Machine-learning estimates, not calculations

diamond cubic Si [Fd-3m], complex formed by an iron interstitial and a carbon interstitial by surrogate HSE06 hybrid DFT -> binding energy of the complex (C_i⁻¹ + Fe_i⁰ -> (C_i-Fe_i)⁻¹, > 0 is attractive) 1.47 eV
3C-SiC [F-43m], complex formed by a sulfur dopant on a carbon site and a boron dopant on a silicon site by ML-predicted HSE06 hybrid DFT -> binding energy of the complex (B_Si⁻¹ + S_C⁺² -> (B_Si-S_C)⁺¹, > 0 is attractive) 2.1 eV
monoclinic HfO2, complex formed by a copper interstitial and a hafnium vacancy defect by surrogate HSE06 hybrid DFT -> binding energy of the complex (Vac_Hf⁰ + Cu_i⁺² -> (Vac_Hf-Cu_i)⁺², > 0 is attractive) 1.86 eV
ordered Hf0.5Zr0.5O2 [Pc], complex formed by an oxygen vacancy defect and a sodium dopant on a hafnium site, ordered alloy structure by ML-estimated HSE06 hybrid DFT -> binding energy of the complex (Na_Hf⁰ + Vac_O⁺² -> (Na_Hf-Vac_O)⁺², > 0 is attractive) 1.07 eV
hexagonal La2O3 [P-3m1], complex formed by a chromium interstitial and a beryllium dopant on a lanthanum site by ML-HSE06 hybrid DFT -> binding energy of the complex (Be_La⁻¹ + Cr_i⁺² -> (Be_La-Cr_i)⁺¹, > 0 is attractive) 1.64 eV
monoclinic Ga2O3, complex formed by a nitrogen dopant on an oxygen site and a lutetium dopant on a gallium site by ML-estimated HSE06 hybrid DFT -> binding energy of the complex (Lu_Ga⁰ + N_O⁺⁴ -> (Lu_Ga-N_O)⁺⁴, > 0 is attractive) -0.8 eV
MgO [Fm-3m], complex formed by a tin dopant on a magnesium site and a calcium dopant on a magnesium site by surrogate HSE06 hybrid DFT -> binding energy of the complex (Ca_Mg⁰ + Sn_Mg⁰ -> (Ca_Mg-Sn_Mg)⁰, > 0 is attractive) 0.11 eV
2H-WSe2 [P63/mmc], complex formed by a lanthanum dopant on a tungsten site and an aluminum dopant on a tungsten site by ML-predicted HSE06 hybrid DFT -> binding energy of the complex (Al_W⁻¹ + La_W⁰ -> (Al_W-La_W)⁻¹, > 0 is attractive) 1.13 eV
wurtzite BeO, complex formed by a silicon dopant on an oxygen site and a magnesium dopant on a beryllium site by surrogate HSE06 hybrid DFT -> binding energy of the complex (Fermi energy at the valence band edge, > 0 is attractive) 0.67 eV
B4 ZnO, complex formed by a nitrogen dopant on an oxygen site and a magnesium dopant on a zinc site by ML-predicted HSE06 hybrid DFT -> binding energy of the complex (Mg_Zn⁰ + N_O⁰ -> (Mg_Zn-N_O)⁰, > 0 is attractive) 0.01 eV
C [Fd-3m], B on C's site next to interstitial F by surrogate HSE06 hybrid DFT -> binding energy of the complex (neutral pair from neutral constituents, > 0 is attractive) 0.28 eV
alpha-SnO [P4/nmm], complex formed by a zinc dopant on a tin site and a fluorine dopant on an oxygen site by ML-predicted HSE06 hybrid DFT -> binding energy of the complex (F_O⁺¹ + Zn_Sn⁻² -> (F_O-Zn_Sn)⁻¹, > 0 is attractive) 0.69 eV
zinc-blende GaP [F-43m], Se on P's site next to Zn on Ga's site by ML-estimated HSE06 hybrid DFT -> binding energy of the complex (Se_P⁺¹ + Zn_Ga⁻¹ -> (Se_P-Zn_Ga)⁰, > 0 is attractive) 0.59 eV
rutile SnO2 [P42/mnm], Be on Sn's site next to La on Sn's site by ML-predicted HSE06 hybrid DFT -> binding energy of the complex (Be_Sn⁰ + La_Sn⁻¹ -> (Be_Sn-La_Sn)⁻¹, > 0 is attractive) 1.45 eV
monoclinic ZrO2, complex formed by a tungsten dopant on a zirconium site and a sodium dopant on a zirconium site by estimated HSE06 hybrid DFT -> binding energy of the complex (Fermi level at the host's own trapped hole's level, > 0 is attractive) -0.42 eV
α-Al2O3 [R-3c], F on O's site next to P on O's site by ML-predicted HSE06 hybrid DFT -> binding energy of the complex (Fermi energy at mid-gap, > 0 is attractive) 0.9 eV